Learned estimates of DFT results (not simulated directly)

With ML-r²SCAN, we obtain for intermetallic TaAg2Cu2 (C2/m, monoclinic) an elastic constant (C11) of 210 GPa. Calculations on intermetallic Cu5Co (I4/mcm, tetragonal) with ML-r²SCAN yield an elastic constant (C11) of 249 GPa. Calculations on the strontium gallium germanide Sr2GaGe (Amm2, orthorhombic) with ML-r²SCAN yield an elastic constant (C11) of 87 GPa. With ML-r²SCAN, we obtain for the lutetium scandium zinc boride LuSc3ZnB10 (Cmcm, orthorhombic) an elastic constant (C11) of 491 GPa. Calculations on Al14BaCa7Ga2Ge16 (Pm, monoclinic) with ML-r²SCAN yield an elastic constant (C11) of 116 GPa. Calculations on Ba2WN3 (P-1) with ML-r²SCAN yield an elastic constant (C11) of 120 GPa. With ML-r²SCAN, we obtain for intermetallic Ru5Co3 (I4/mmm, tetragonal) an elastic constant (C11) of 476 GPa. Calculations on Se16H11OCl (P1) with ML-r²SCAN+rVV10 yield an elastic constant (C11) of 21 GPa. Calculations on CoSi2Te14Y6 (P3, trigonal) with ML-r²SCAN yield an elastic constant (C11) of 70 GPa. With ML-r²SCAN, we obtain for intermetallic Ca2In17 (P42/mnm, tetragonal) an elastic constant (C11) of 51 GPa. Calculations on Fr4Cs6Li5V5O20 (P-1) with ML-r²SCAN+rVV10 yield an elastic constant (C11) of 54 GPa. With ML-r²SCAN, we obtain for HfRuGe (P-62m) an elastic constant (C11) of 342 GPa.